Machine-learning estimates, not calculations

formula; method; remark; W_sep [J m-2]
Ba2TiO4(10-1) [P21/c] with an As2Te3(100) [C2/m] overlayer; estimated r2SCAN+rVV10; -; 0.44
I41md NbAs(001) on P42/mnm RuIn3(001); estimated r2SCAN+rVV10; this method failed a lab check: work of separation; 2.87
Ce(111) on top of SrO-terminated SrTiO3(001); estimated r2SCAN+rVV10; this method failed a lab check: a work of adhesion's change between two substrates; 1.56
CaPtF6(01-12) [R-3] with a TiAl(001) [P4/mmm] overlayer; estimated r2SCAN+rVV10; this method failed a lab check: work of separation; 5.82
Th(100) [Fm-3m] with a Ti5Si3(10-10) [P63/mcm] overlayer; estimated r2SCAN+rVV10; -; 2.83
LaNi2(100) [Fd-3m] with an Y2BiO2(101) [I4/mmm] overlayer; estimated r2SCAN+rVV10; -; 2.14
Pm-3m CoGa(111) on P-3m1 SiTe2(0001); estimated r2SCAN+rVV10; -; 2.15
Pb(111) on top of C-terminated Ti3AlC(111); estimated r2SCAN+rVV10; this method has passed no lab check, and failed one on pairs that react; 1.79